Cs4VAg8P3O16 in I222 was studied in ML-r²SCAN+rVV10, where its distance to the next conduction band equals 1.01 eV.
Within ML-r2SCAN, Hf8Pd3In in P4/mmm is found to have a cohesive energy of 5.93 eV/atom.
Ca2CdO3 in I4/mmm was studied in ML-r2SCAN, where its vibrational free energy (50 K) equals 50.7 meV/atom.
Hf2Ni3Ir3Rh4 in P4/mmm was studied in ML-r2SCAN, where its density equals 15.1 g/cm³.